Surrogate-model predictions

Compound  Method  Work of separation [J/m²]
P63/mmc GaSe(0001) on Cc Cu2SiSe3(010)  estimated r2SCAN+rVV10  0.21